Machine-learning estimates, not calculations

With surrogate r2SCAN+rVV10, we obtain for hexagonal nickel arsenide (10-10) deposited on tetragonal Nb5Te4(110) a W_sep of 0.9 J m⁻².
With surrogate r2SCAN+rVV10, we obtain for Fd-3m HfMo2(100) on I-43d Bi4Ge3O12(100) (remark: this method failed a lab check: work of separation) a W_sep of 3.5 J m⁻².
Calculations on tetragonal dicobalt boride (101) deposited on cubic ruthenium monosilicide (110) with surrogate r2SCAN+rVV10 (remark: this method failed a lab check: work of separation) yield a W_sep of 4.6 J m⁻².
With surrogate r2SCAN+rVV10, we obtain for rhodium(001) in contact with Ti-terminated Ti2AlC(0001) (remark: this method has passed no lab check, and failed one on pairs that react) a W_sep of 6.5 J m⁻².
With surrogate r2SCAN+rVV10, we obtain for cubic MgPd(110) deposited on cubic magnesium sulfide (100) (remark: this method failed a lab check: work of separation) a W_sep of 0.8 J m⁻².
Calculations on titanium disilicide (010) (Cmcm) deposited on tetragonal tetrapalladium sulfide (001) with surrogate r2SCAN+rVV10 yield a W_sep of 4.6 J m⁻².
Calculations on hexagonal lead iodide (0001) [4H polytype] deposited on monoclinic zirconium molybdate (20-1) with surrogate r2SCAN+rVV10 yield a W_sep of 0.3 J m⁻².
With surrogate r2SCAN+rVV10, we obtain for cubic LaMg2(100) deposited on orthorhombic chrome carbide (001) a W_sep of 2.6 J m⁻².
With surrogate r2SCAN+rVV10, we obtain for P213 ZrOS(110) on Fm-3m KBr(110) a W_sep of 0.5 J m⁻².
With surrogate r2SCAN+rVV10, we obtain for cubic strontium sulfide (100) deposited on tetragonal silver indium telluride (001) a W_sep of 0.3 J m⁻².
With surrogate r2SCAN+rVV10, we obtain for cubic MgPd(110) deposited on monoclinic CuNbO3(110) (remark: this method failed a lab check: work of separation) a W_sep of 1.3 J m⁻².
With surrogate r2SCAN+rVV10, we obtain for cubic scandium trialuminide (110) deposited on tetragonal manganese dioxide (110) (remark: this method failed a lab check: work of separation) a W_sep of 3.2 J m⁻².
With surrogate r2SCAN+rVV10, we obtain for rhombohedral bismuth(0001) deposited on trigonal titanium disulfide (0001) (remark: this method failed a lab check: work of separation) a W_sep of 0.5 J m⁻².
With surrogate r2SCAN+rVV10, we obtain for rhombohedral indium monoselenide (0001) deposited on hexagonal gallium(II) sulfide (0001) a W_sep of 0.2 J m⁻².
With surrogate r2SCAN+rVV10, we obtain for Pm-3m LaMg(100) on P6/mmm YCu5(10-10) a W_sep of 2.3 J m⁻².
Calculations on cubic aluminum phosphide (100) deposited on cubic boron phosphide (110) with surrogate r2SCAN+rVV10 yield a W_sep of 2 J m⁻².